These calculated values have been blurred a little, so none is exact.

The table lists the approximate HSE06 + spin-orbit coupling segregation energy from the bulk for the P dopant occupying Si site 2 in plane 2 of an amorphous Ti0.50Si0.50 contact to Si (1 Ti and 4 Si nearest neighbors, sample 26) as -0.68 eV.
With exchange and correlation described by approximate r2SCAN+rVV10, the unrelaxed work of separation for the 1L WSSe (S side down)/silver(110) interface is 0.6 J/m².
For a system consisting of B substituting for Si on the film side of the interface between Si and amorphous Ti0.50Si0.50 (sample 1, site 8, coordinated by 7 Ti and 1 Si), the approximate HSE06 (Ansatz, unrelaxed, k points: 2) shift of the electron barrier is about 0.0 eV.
At the approximate r2SCAN+rVV10 with HSE06 band edges level, the hole barrier for monolayer PtTe2 on Mo(110) (remark: this method failed a lab check: a barrier's change between two contacts, against spectra) is about 0.12 eV.
